Machine-learned estimates follow: all values approximate what the named method would give, and none is a calculation or measurement. Some random noise has been added.

For the total association energy (energy released when the vacancy and all dopants come together, all species neutral) for the ZnB2V complex in silicon, the ML-HSE06 value is 2.83 eV.
According to ML-HSE06, the pairing energy (isolated neutral defects minus neutral pair, positive if bound) for silicon containing F substituting for Si and a substitutional Sn atom as nearest neighbours equals about 1.2 eV.
The table lists the ML-HSE06 binding energy (drop in energy from two distant neutral defects to one neutral pair) for Nb at an interstitial site as a nearest neighbour of In occupying one Ge site in SiGe as 1.71 eV.
For a cluster of three Te and one In substituted next to a vacancy in Si (Fd-3m), we find the ML-HSE06 full dissociation energy (cost of separating the cluster into a vacancy and individual dopants, all neutral) to be 9.60 eV.
